# Neural-network predictions for real and hypothetical materials (not simulated directly)

Calculations on I41/a SrWO4(112) on F-43m InP(111)B with ML-r2SCAN+rVV10 (remark: this method failed a lab check) yield a W_sep of 0.7 J/m².

Calculations on a film of SnTe(100) (Fm-3m) on Ho2O2Se(0001) (P-3m1) with ML-r2SCAN+rVV10 (remark: this method failed a lab check) yield a W_sep of 0.5 J/m².

With ML-r2SCAN+rVV10, we obtain for a film of TiO2(101) (I4_1/amd) on Si3N4(10-10) (P31c) (remark: this method failed a lab check) a W_sep of 2.2 J/m².

With ML-r2SCAN+rVV10, we obtain for a film of ZrMo2(110) (Fd-3m) on CaGeN2(100) (I-42d) (remark: this method failed a lab check) a W_sep of 4.0 J/m².

Calculations on a film of LaLuO3(100) (Pnma) on BaF2(110) (Fm-3m) with ML-r2SCAN+rVV10 (remark: this method failed a lab check) yield a W_sep of 0.9 J/m².

With ML-r2SCAN+rVV10, we obtain for Cmc21 Ge2ON2(100) on Fmmm Cs2P3(100) (remark: this method failed a lab check) a W_sep of 1.4 J/m².

With ML-r2SCAN+rVV10, we obtain for a film of TbZn(110) (Pm-3m) on TaTe4(100) (P4/mcc) (remark: this method failed a lab check) a W_sep of 1.7 J/m².

Calculations on P63/mmc Ru(10-10) on P6/mmm LaZn5(10-10), fit 2 with ML-r2SCAN+rVV10 (remark: this method failed a lab check) yield a W_sep of 4.1 J/m².

Calculations on a film of Sr2TiO4(001) (I4/mmm) on PbSe(100) (Fm-3m) with ML-r2SCAN+rVV10 (remark: this method failed a lab check) yield a W_sep of 0.6 J/m².

Calculations on a film of CdCl2(0001) (R-3m) on LaCl3(0001) (R-3) with ML-r2SCAN+rVV10 (remark: this method failed a lab check) yield a W_sep of 0.2 J/m².

Calculations on a film of TiW(100) (Fd-3m) [bcc (100)] on CaSb2O6(11-20) (P-31m), lattice match 2 with ML-r2SCAN+rVV10 (remark: this method failed a lab check) yield a W_sep of 4.8 J/m².

Calculations on a film of HgCdTe2(001) (P-4m2) [zincblende (100)] on TlBiS2(10-14) (R-3m) with ML-r2SCAN+rVV10 (remark: this method failed a lab check) yield a W_sep of 0.4 J/m².